Surrogate-model predictions

[surrogate HSE06] monoclinic ZrO2, aluminum in place of one zirconium atom paired with an oxygen atom at an interstitial site (remark: shallow levels aren't counted): energy of the +1/0 transition above the valence band top = 1.45 eV
[estimated HSE06] polar orthorhombic HfO2, yttrium on the hafnium site beside tungsten replacing a hafnium atom (remark: shallow levels aren't counted): transition level above valence band (-2/-4) = 5.27 eV
[estimated HSE06] CuAu-I ordered InGaAs2 in P-4m2, one Y atom in place of a host Ga atom and one Mn atom in an interstitial position on neighbouring sites, an ordered alloy (remark: shallow levels aren't counted): transition level above valence band (+1/0) = 0.54 eV
[estimated HSE06] β-Ga2O3, nearest-neighbor pair of interstitial hydrogen and interstitial carbon (remark: shallow levels aren't counted): transition level above valence band (+2/+1) = 2.47 eV
[estimated HSE06] α-GaN, Ga_i interstitial beside Hf substituting for Ga (remark: shallow levels aren't counted): transition level above valence band (+4/+2) = 1.52 eV
[estimated HSE06] rhombohedral LaAlO3 in R-3c, As substituting for La next to the B_La substitutional defect (remark: shallow levels aren't counted): +4/+3 charge-state transition energy above the VBM = 0.2 eV
[estimated HSE06] wurtzite AlN, Si_Al substitution next to a W_Al substitution (remark: shallow levels aren't counted): position of the +4/+3 level above the VBM = 0.96 eV
[ML-HSE06] MgO in Fm-3m, complex of a missing magnesium atom and a vacant magnesium site (remark: shallow levels aren't counted): ε(-1/-2) referenced to the valence band edge = 1.35 eV
[ML-predicted HSE06] zinc-blende GaAs, Sn occupying one Ga site adjacent to a single Ti atom replacing Ga (remark: shallow levels aren't counted): ε(+2/+1) above the valence band maximum = 0.41 eV
[ML-estimated HSE06] hafnon, HfSiO4, complex of sodium at a silicon site and a nitrogen atom at an interstitial site (remark: shallow levels aren't counted): transition level above valence band (+3/+2) = 0.04 eV
[ML-predicted HSE06] alpha-quartz SiO2 in P3221, single Y atom replacing Si in the first coordination shell of substitutional Fe on the Si site (remark: shallow levels aren't counted): transition level above valence band (+2/+1) = 0.19 eV
[surrogate HSE06] diamond, Cl atom at an interstitial site beside Mg on the C site (remark: shallow levels aren't counted): transition level above valence band (0/-1) = 2.66 eV
[surrogate HSE06] α-quartz GeO2, complex of the W_Ge substitutional defect and the Y_Ge substitutional defect at nearest-neighbour separation (remark: shallow levels aren't counted): E(+2/+1) − E_VBM = 0.65 eV
[ML-estimated HSE06] sapphire (Al2O3), complex of Li on the Al site and Na at an Al site (remark: shallow levels aren't counted): energy of the +1/0 transition above the valence band top = 0.71 eV
[ML-estimated HSE06] wurtzite BeO, Se_O-F_i complex (remark: shallow levels aren't counted): +2/+1 charge-state transition energy above the VBM = 0.56 eV
[ML-HSE06] germanium, one K atom in an interstitial position adjacent to the Pt-on-Ge substitution (remark: shallow levels aren't counted): thermodynamic charge transition level (+1/0) from the valence band = 0.21 eV
[ML-estimated HSE06] diamond cubic Si in Fd-3m, Ti_Si substitutional defect next to a single Ni interstitial (remark: shallow levels aren't counted): ε(+1/0) − E_V = 0.17 eV
[ML-estimated HSE06] zinc-blende SiGe in F-43m, H interstitial beside substitutional C on the Ge sublattice, an ordered alloy (remark: shallow levels aren't counted): ε(0/-1) above the valence band maximum = 0.58 eV
[ML-predicted HSE06] fluorite CeO2, Se-on-O substitution as a nearest neighbour of Ga at a site normally held by O (remark: shallow levels aren't counted): ε(+1/0) referenced to the valence band edge = 2.52 eV
[ML-predicted HSE06] Hf0.5Zr0.5O2 in hafnia's polar orthorhombic form, with Hf and Zr in alternate (001) planes, sulfur at an oxygen site next to an antimony atom occupying a hafnium site (remark: shallow levels aren't counted): transition level for +1/-1 relative to the VBM = 3.95 eV
[ML-HSE06] beta-Si3N4, hafnium on the silicon site beside a Ba_Si substitution (remark: shallow levels aren't counted): position of the 0/-1 level above the VBM = 1.98 eV
[ML-estimated HSE06] bulk 2H-MoS2, C_S-Mg_Mo pair (remark: shallow levels aren't counted): location of ε(0/-1) above the valence band edge = 0.67 eV
[ML-predicted HSE06] 4H-SiC in P63mc, F at an interstitial site in the first coordination shell of a single Cl atom replacing Si (remark: shallow levels aren't counted): position of the +2/+1 level above the VBM = 1.51 eV